Machine-learning estimates, not calculations

Calculations on cubic V₃Si (100)/cubic LaP (100) with estimated r²SCAN+rVV10 (remark: this method failed a lab check: work of separation) yield a W_sep of 2.04 J/m².
Calculations on cubic La (111)/trigonal Li₂CeP₂ (10-11) with estimated r²SCAN+rVV10 (remark: this method failed a lab check: work of separation) yield a W_sep of 1.9 J/m².
With estimated r²SCAN+rVV10, we obtain for rhombohedral BaSnF₆ (10-10)/orthorhombic NaMgF₃ (101) a W_sep of 0.64 J/m².
Calculations on Fd-3m Ti2C(100) on Fd-3m Si(100) with estimated r²SCAN+rVV10 (remark: this method failed a lab check: work of separation) yield a W_sep of 2.63 J/m².
With estimated r²SCAN+rVV10, we obtain for orthorhombic Cu₃Ge (100)/W (110) [Im-3m] a W_sep of 3.88 J/m².
With estimated r²SCAN+rVV10, we obtain for tetragonal TiAlN₂ (001) [rock salt (100)]/tetragonal ZnAl₂Te₄ (100) (remark: this method failed a lab check: work of separation) a W_sep of 0.67 J/m².
With estimated r²SCAN+rVV10, we obtain for cubic Nb (110)/hexagonal Sc₅Si₃ (0001) a W_sep of 3.43 J/m².
Calculations on cubic Ag (100)/cubic BaF₂ (110) with estimated r²SCAN+rVV10 (remark: this method failed a lab check: work of separation) yield a W_sep of 0.35 J/m².
Calculations on NiGe (111) with an Au (001) overlayer with estimated r²SCAN+rVV10 (remark: this method has passed no lab check, and failed one on pairs that react) yield a W_sep of 2.35 J/m².
With estimated r²SCAN+rVV10, we obtain for hexagonal MoP (10-10)/tetragonal CoGa₃ (001) a W_sep of 2.87 J/m².
Calculations on orthorhombic Ir₂Si (100)/cubic Cu (100) with estimated r²SCAN+rVV10 yield a W_sep of 3.64 J/m².
Calculations on cubic Li (100)/orthorhombic YGe₃ (001) with estimated r²SCAN+rVV10 yield a W_sep of 1.93 J/m².